Neither calculated nor measured, every value below is a machine-learned model's estimate of what the named method would find. Some random noise has been added.

Result for the nearest-neighbour pair of substitutional Y and one Ni atom in an interstitial position in Ge, estimated HSE06 level, neutral-state binding energy: 2.33 eV.
The estimated HSE06 data give the trapping energy (energy released when the neutral cluster binds one more neutral interstitial) for one N atom in an interstitial position attached to the BiV cluster in germanium as about 2.8 eV.
Density functional theory with estimated HSE06 puts the defect-pair binding energy for the first-neighbour pair formed by a single F interstitial and a single Na atom replacing Si in Si (Fd-3m) (remark: all defects neutral) at about 2.5 eV.
With estimated HSE06, the binding energy for Au substituting for Si in the first coordination shell of an extra Al atom between lattice sites in silicon (remark: all defects neutral) is 2.1 eV.
This section concerns a complex of F on a host lattice site and interstitial Cr at nearest-neighbour separation in Ge (remark: all defects neutral), whose pairwise binding energy in estimated HSE06 is 2.2 eV.
Using estimated HSE06, we find that the interstitial binding energy (relative to the existing neutral cluster and a distant neutral interstitial, positive if bound) for the Mo_i defect bound to a vacant site bordered by one Mg in substitutional positions in germanium is 2.2 eV.
System: the first-neighbour pair formed by an interstitial Na atom and Te on the Si sublattice in Si; functional: estimated HSE06; defect-pair binding energy (all species neutral, positive for attraction): 0.3 eV.
Property: stepwise interstitial binding energy; system: a single B4V defect in germanium with one S atom in an interstitial position attached (remark: all defects neutral); estimated HSE06 value: 4.3 eV.
Next is a pair of adjacent defects in Si (Fd-3m) comprising the W-on-Si substitution and a single Ge atom replacing Si, where estimated HSE06 puts the pair binding energy (energy of the isolated neutral defects minus that of the neutral pair) at 0.6 eV.
The interstitial-to-cluster binding energy that estimated HSE06 assigns to the Zr_i defect held at a vacancy whose nearest neighbours include one As in Si (remark: all defects neutral) is 3.3 eV.
Modelling the 1NN complex of a single Zn interstitial with Nb at an interstitial site in SiGe, ordered as zinc blende (the real alloy is random) with estimated HSE06, one finds that the association energy (energy released on pairing, with all species neutral) is 1.0 eV.
We consider the Pd_i defect in the first coordination shell of the Fe-on-Si substitution in silicon, for which the estimated HSE06 complex binding energy (sum of the two neutral formation energies minus that of the neutral pair) is 1.6 eV.
In estimated HSE06, the neutral-state binding energy associated with a substitutional Sb atom next to the W_Ge substitutional defect in Ge is 1.2 eV.
Here the incremental binding energy (separate cluster and interstitial minus the combined complex, all neutral) for germanium containing Pt at an interstitial site attached to a vacancy with two Mg on neighbouring lattice sites is given by estimated HSE06 as about 2.3 eV.
Modelling the 1NN complex of a single Au interstitial with a single Zr atom replacing Si in Si (remark: all defects neutral) with estimated HSE06, one finds that the defect-defect binding energy is 2.42 eV.
Note that the estimated HSE06 interstitial detachment energy (cost of moving the added interstitial far from the cluster, all species neutral) for the Na interstitial trapped by the dopant-decorated vacancy As3V in Si (Fd-3m) is 2.6 eV.
The estimated HSE06 defect binding energy (pair and separate parts all uncharged, positive means bound) for the nearest-neighbour pair of one N atom in an interstitial position and Al at an interstitial site in germanium is 3.2 eV.
For a complex of a single In atom replacing Ge and Hf at a site normally held by Si at nearest-neighbour separation in SiGe (F-43m), we find the estimated HSE06 binding energy (cost of moving the two defects far apart, all species neutral) to be 0.1 eV.
